Estimates, from a fitted model

# ML-estimated volume per atom [Å³]; ML-estimated Young's modulus [GPa]; ML-estimated highest optical phonon frequency [cm⁻¹]; ML-estimated enthalpy of formation [eV per atom]; ML-estimated hardness [GPa]
Mg$_{2}$N$_{4}$SrW: 14.48 135 928 -1.0 8.4
Ti$_{0.52}$Zr$_{0.48}$N: 10.85 416 580 -1.8 19.2
KSrAlH2OF6: 12.29 65 1639 -3.1 2.46
CoDy₂C₂: 15.52 155 811 -0.49 7.8
Ba$_{2}$Co$_{0.8}$Ni$_{0.2}$H$_{6}$O$_{6}$: 10.79 51 3548 -1.7 2.29
CaLa$_{4}$Te$_{15}$Ti$_{4}$ [P$\bar{3}$c1]: 29.3 63 243 -1.3 1.96
O$_{11}$Te$_{4}$Y$_{2}$: 14.67 83 791 -2.0 4.22
La2YbIO4: 19.02 93 577 -3.5 5.4
RuSSi: 14.86 274 499 -0.60 10.9
In$_{2}$Os: 19.15 178 218 0.01 4.33
rubidium hexachlorohafnate: 29.1 20.0 325 -2.3 0.79
CdGa$_{2}$O$_{8}$Si$_{2}$: 13.13 97 1056 -2.5 7.3
Ba$_{3}$Cl$_{2}$H$_{6}$MgO$_{6}$: 14.19 49.4 3118 -2.1 1.77
Lu$_{3}$O$_{12}$Sc$_{5}$: 12.25 229 695 -3.9 11.9
ordered Cs$_{1.5}$K$_{0.5}$O: 29.6 18.9 280 -1.2 1.03
ZnSe0.03Te0.97: 28.0 61 192 -0.61 1.16
CeK₃I₆ [Fm3̄m]: 46.3 14.9 159 -1.7 0.53
PPd$_{5}$: 14.48 128 329 -0.35 3.52
Fe2NiPt2O7F2: 11.06 157 721 -1.3 7.6
F$_{2}$Se: 17.28 22.4 594 -1.4 1.47
Cu$_{3}$K$_{2}$O$_{8}$: 14.57 45.6 799 -0.77 2.31
SrTi$_{0.9}$Ru$_{0.1}$O$_{3}$ [Pm$\bar{3}$m]: 11.84 258 630 -3.3 9.9
Sr4MgB4H6C2O18: 10.37 85 2794 -2.4 3.65
NdPt$_{2}$Sn: 20.8 121 180 -1.0 4.29
InCu2W: 14.76 161 219 0.12 3.59
As$_{5}$CaLi$_{2}$O$_{30}$Ru$_{6}$: 12.29 105 952 -1.4 7.2
CdHCl: 19.46 23.2 1496 -0.62 0.67
CK$_{6}$S$_{6}$Ti$_{2}$: 26.7 30.3 770 -1.3 1.50
Rb3Nb3IrF21: 16.13 25.9 728 -3.0 2.03
Ce$_{2}$Mo$_{2}$O$_{7}$: 12.76 179 721 -2.9 9.7
KLiPrF5: 13.88 65 517 -3.8 1.85
K3V2I9: 38.6 16.1 241 -1.1 0.81